Task: estimate the ML-r²SCAN + SOC result for InBr₃ (indium(III) bromide) (space group R3̄, No. 148).
Answer: CB spin splitting 0.0 meV